Predictions of a model fitted to DFT for materials that may not exist (not calculations).

With ML-r2SCAN, we obtain for CoFeSc18Zr2Se2 [P1] an elastic constant (C13) of 42 GPa.

Calculations on Ra2PaAmO6 (radium protactinium americium oxide) [Fm-3m] with ML-HSE06 yield a predicted least direct gap with spin-orbit coupling of 2.77 eV.

Calculations on K2GaP (potassium gallium phosphide) [Cmcm] with ML-r2SCAN+rVV10 yield a highest phonon frequency of 340 cm-1.

With ML-r2SCAN, we obtain for Ti2Ni2InBi [I-42d] a largest longitudinal d of 6.6 pC/N.